Surrogate-model predictions

crystal  symmetry  case  theory  result
wurtzite GaN  P63mc  P on N's site next to interstitial vanadium (V, which isn't a vacancy)  estimated hybrid DFT (HSE06)  E<sub>b</sub> (> 0 is attractive) for (P<sub>N</sub>-vanadium<sub>i</sub>)<sup>+1</sup> formed from P<sub>N</sub><sup>0</sup> + vanadium<sub>i</sub><sup>+1</sup> 0.42 eV
beta-gallium(III) oxide  #12  complex of a P dopant on a Ga site and a Mg dopant on a Ga site  ML-estimated hybrid DFT (HSE06)  E<sub>b</sub> (> 0 is attractive) for (Mg<sub>Ga</sub>-P<sub>Ga</sub>)<sup>-1</sup> formed from Mg<sub>Ga</sub><sup>-1</sup> + P<sub>Ga</sub><sup>0</sup> 0.25 eV
4H-silicon carbide  #186  complex of a Ti dopant on a Si site and a C-on-Si antisite defect  ML-estimated hybrid DFT (HSE06)  E<sub>b</sub> (> 0 is attractive) for Fermi level at the conduction band minimum 0.26 eV
theta-aluminum oxide  -  complex of an Y dopant on an Al site and a Ga dopant on an Al site  ML-estimated hybrid DFT (HSE06)  E<sub>b</sub> (> 0 is attractive) for (Ga<sub>Al</sub>-Y<sub>Al</sub>)<sup>0</sup> formed from Ga<sub>Al</sub><sup>0</sup> + Y<sub>Al</sub><sup>0</sup> 0.01 eV
2H-molybdenum disulphide  -  complex of a Ta dopant on a Mo site and a Si dopant on a Mo site  estimated hybrid DFT (HSE06)  E<sub>b</sub> (> 0 is attractive) for (Si<sub>Mo</sub>-Ta<sub>Mo</sub>)<sup>-3</sup> formed from Si<sub>Mo</sub><sup>-2</sup> + Ta<sub>Mo</sub><sup>-1</sup> -0.85 eV
InP (indium(III) phosphide)  -  complex of a P-site vacancy and a Ga dopant on a P site  ML-hybrid DFT (HSE06)  E<sub>b</sub> (> 0 is attractive) for (Ga<sub>P</sub>-V<sub>P</sub>)<sup>0</sup> formed from Ga<sub>P</sub><sup>-1</sup> + V<sub>P</sub><sup>+1</sup> 0.76 eV
c-indium(III) oxide  -  complex of an interstitial F atom and an Y dopant on an In site  ML-predicted hybrid DFT (HSE06)  E<sub>b</sub> (> 0 is attractive) for neutral pair from neutral constituents 0.48 eV
Si (silicon)  -  complex of an interstitial vanadium atom and an interstitial Cu atom  ML-hybrid DFT (HSE06)  E<sub>b</sub> (> 0 is attractive) for neutral pair from neutral constituents 0.93 eV